Estimated by a model fitted to DFT

At the ML-estimated r²SCAN+rVV10 level, SrSn(001) [Cmcm] on top of Co2Al9(001) [P21/c] shows a work of separation W_sep of 1.57 J/m^2. At the ML-estimated r²SCAN+rVV10 level, Zr5Te6(10-10) [P-3m1] on top of Ca(111) [Fm-3m] shows a work of separation W_sep of 1.52 J/m^2. According to ML-estimated r²SCAN+rVV10, VNi3(101) [I4/mmm] on top of RbNdSe2(0001) [R-3m] (remark: this method failed a lab check: work of separation) has a work of separation W_sep of 0.58 J/m^2. At the ML-estimated r²SCAN+rVV10 level, a Ba(110)/brookite-structured TiO2(001) stack (remark: this method failed a lab check: a work of adhesion's change between two substrates) shows a work of separation W_sep of 1.71 J/m^2.